silver tetrathioarsenate (Ag3AsS4) in Pmn21, no. 31, hydrogen interstitial | an ML model of the study of a defect (r2SCAN, against HSE06's band edges, with one trapped carrier's self-interaction removed) (remark: further charges may be stable) | defect's formation energy in mid-gap, under the growth that favours it 1.13 eV